Machine-learning estimates, not calculations

crystal, space group, case, method, result
ZnSe, F-43m, "As migration by the interstitial mechanism, zinc-blende, charge +1", surrogate r²SCAN, migration barrier 0.51 eV
rutile TiO2, P42/mnm, vacancy of O next to interstitial Cu, surrogate HSE, "binding energy of the complex ((v_O–Cu_i)^{3+} from v_O^{2+} + Cu_i^{+}, positive = bound) 0.35 eV"